README: all listed values are machine-learned estimates of what the stated method would give and should not be cited as calculations or measurements. Some random noise has been added.

Next is a layer of Cr(110) on a substrate of Ni₂Si(100) with 3.9e14 P atoms per square centimetre sandwiched between them (remark: not checked against measurements), where ML-predicted r2SCAN meta-GGA puts the interfacial work of separation (both surfaces relaxed, impurity retained by the one that binds it more strongly) at 2.9 J/m^2.
ML-predicted HSE06 hybrid DFT predicts the binding energy of the complex (energy released on pairing) for neutral defects for Zn_Si–Mn_i in HfSiO4 (I41/amd) to be 6.76 eV.
For a lithium–nitrogen defect pair (Li_Ge–N_Ge) in zinc-blende SiGe (long-range-ordered alloy), the ML-predicted HSE06 hybrid DFT pairing energy for neutral defects (> 0 is attractive) is about 1.8 eV.
System: one In atom in place of a host Si atom at the buried interface of Mo₂C-covered Si(110) (remark: an idealized interface); functional: ML-predicted r2SCAN meta-GGA; minimum segregation energy (interface minus semiconductor interior, at the most favourable site): -1.3 eV.
If you need the segregation energy for an interface between PdGa (relaxed from COD 8103055) and Si(111) containing Mg on a host lattice site (remark: an idealized interface), ML-predicted r2SCAN meta-GGA gives about -2.96 eV.
The entry for the TiN(001)/LaAlO₃(112̄0) interface with 4.9 O atoms per square nanometre (remark: not checked against measurements) records the ML-predicted r2SCAN meta-GGA relaxed separation energy per unit area as 2.3 J/m^2.
ML-predicted r2SCAN meta-GGA predicts the segregation energy (minimum dopant energy over interface sites minus its energy within the semiconductor) for the S_i defect in the interfacial region of TaB/Si(110) (remark: an idealized interface) to be -1.8 eV.
For the pairing energy for neutral pair from neutral constituents (isolated defects minus complex) for the (Ca(Si) + Bᵢ) complex in zinc-blende SiGe (ordered alloy structure), the ML-predicted HSE06 hybrid DFT value is 3.84 eV.
For the Te3V cluster in Ge with an extra W atom between lattice sites attached (remark: all defects neutral), the interstitial-to-cluster binding energy at the ML-predicted HSE06 hybrid DFT level of theory is about 1.5 eV.
As for the Au(111)/NiSi₂(110) interface after the addition of B at 8.6 atoms per nm² (remark: not checked against measurements), the relaxed adhesion energy (work per area to split the interface, minimized over which surface keeps the impurity) with ML-predicted r2SCAN meta-GGA comes out at about 1.5 J/m^2.
Density functional theory with ML-predicted r2SCAN meta-GGA puts the relaxed work of separation (impurity left on the energetically preferred surface) for CaF₂(111) covered first with 9.0e14 N atoms per square centimetre and then with Os(0001) (remark: not checked against measurements) at 0.01 J/m^2.
Question: For substitutional cobalt paired with scandium in an interstitial position (Co_{Si}–Scᵢ) in diamond cubic elemental silicon, what is the binding energy of the complex (neutral defects, energy released on pairing) in ML-predicted HSE06 hybrid DFT? Answer: 2.2 eV.
For the relaxed work of separation (cost per unit area of detaching the film, with the impurity on the more favourable face) for the Rh(001)/ZnAl₂O₄(001) interface with 1.2e15 atoms/cm² of N (remark: this method failed a lab check: a work of adhesion's change between two substrates), the ML-predicted r2SCAN+rVV10 value is 0.8 J/m^2.
Result for the Co(0001)/Si₂N₂O(110) stack with 9.2 atoms/nm² of F between the layers (remark: not checked against measurements), ML-predicted r2SCAN meta-GGA level, relaxed separation work: 0.8 J/m^2.
This section concerns the complex formed by a single vacancy and Mn at an interstitial site (Vac_{Ge}–Mnᵢ) in germanium, whose E_bind for neutral pair from neutral constituents (positive if bound) in ML-predicted HSE06 hybrid DFT is 2.7 eV.
The predicted binding energy (positive if they attract) (between neutral defects) for F_S-O_i in zincblende ZnS (F-43m, cubic), using ML-predicted HSE06 hybrid DFT, is 3.5 eV.
